Estimates for ideal, clean interfaces

Calculations on Imma BaAg2(121) on F-43m GaSb(100) with surrogate r2SCAN+rVV10 (remark: this method failed a lab check: work of separation) yield an ideal work of separation (W_sep) of 1.25 J m-2. With surrogate r2SCAN+rVV10, we obtain for Fm-3m DyH2(111) on Pnma SrCaSi(001) (remark: this method failed a lab check: work of separation) an ideal work of separation (W_sep) of 0.97 J m-2. Calculations on layered hexagonal MgMoN2(10-12) on orthorhombic CuSbS2(001) with surrogate r2SCAN+rVV10 yield an ideal work of separation (W_sep) of 0.88 J m-2. With surrogate r2SCAN+rVV10, we obtain for tetragonal FePt(001) on tetragonal TiGa3(001) an ideal work of separation (W_sep) of 5.13 J m-2.